Estimated by a model fitted to DFT

surrogate HSE06 predicts that a pair made of a substitutional boron impurity at the indium site and a substitutional titanium impurity at the indium site in zincblende InP (remark: shallow levels aren't counted) has a transition level ε(0/1+) measured from the VBM of 1.01 eV.

ML-HSE06 gives As on Si's site next to O on Ge's site in zinc-blende SiGe [F-43m] (an ordered alloy) a complex binding energy (Fermi level in the middle of the gap, energy released on pairing) of 1.13 eV.